ML estimates for possibly hypothetical materials.

compound	space group	system	theory	remark	result
melt-quenched amorphous Bi64Ga10Sb6Te20	-	-	ML-r2SCAN+D3	a learned potential made the glass	form. energy -0.20 eV/atom
P3Se3F3	R-3	(0001) surface	ML-r2SCAN+rVV10	-	specific surface energy 0.13 J m⁻²
orthorhombic LaCa2NbN4	Pbca, no. 61	-	ML-r2SCAN	-	static dielectric constant ε0 16.6
monoclinic C14H15BrN2O4	P21, no. 4	(10-1) face	ML-r2SCAN	-	valence band maximum below the vacuum level 5.61 eV
Sr3SiO4S	Pna21	Al on Si's site	ML-HSE06	further charges may be stable	(0/-) acceptor level above the valence band 0.72 eV
Ca(111) on NaCl(001) (rock salt structure)	-	-	ML-r2SCAN+rVV10	this method failed a lab check	work of separation 0.25 J m⁻²
interface between a-Zn0.8Ba0.2O and SiGe	-	-	ML-r2SCAN with hybrid band edges	a learned potential made the glass; this method failed a lab check	electron injection barrier 0.00 eV
GaN(000-1) covered by VNi2Ga	-	-	ML-r2SCAN	-	energy per unit interface area 1.56 J m⁻²
monoclinic Ba5SnTe6	C2/m, no. 12	missing tellurium atom	ML-r2SCAN+rVV10 with HSE06 band edges	further charges may be stable	(+/0) donor level above the valence band 1.83 eV
AlP0.5625As0.4375/Ga0.75Al0.25As heterostructure, (001) orientation, at the in-plane lattice constant of GaAs	-	-	ML-HSE06 with spin–orbit coupling	this method failed a lab check	ΔEc (Al0.25Ga0.75As relative to AlAs0.4375P0.5625) 0.36 eV
melt-quenched amorphous 68.1Ta2O5·18.5SiO2·13.4HfO2	-	-	ML-r2SCAN+rVV10	a learned potential made the glass	Young's modulus (Y) 90 GPa
hexagonal Pb2Zn5Zr2N6	P63/mmc, no. 194	-	ML-r2SCAN+rVV10	-	predicted electronic band gap 0.00 eV
triclinic CuMg7Bi8F40	P-1, no. 2	-	ML-r2SCAN	-	bulk modulus B 54 GPa
Ru8ZnGa2	C2/m	(11-2) surface	ML-r2SCAN	-	workfunction 4.88 eV
tetragonal CaPtGe3	I4mm, no. 107	-	ML-PBEsol	-	predicted electronic band gap 0.00 eV
LiSO3F	C2/m	(111) surface	ML-r2SCAN+rVV10	-	specific surface energy 0.22 J m⁻²